| formula | symmetry | theory | estimated least direct gap [eV] |
|---|---|---|---|
| Ta2FeLiO7 | Amm2 | ML-r2SCAN+U | 2.61 |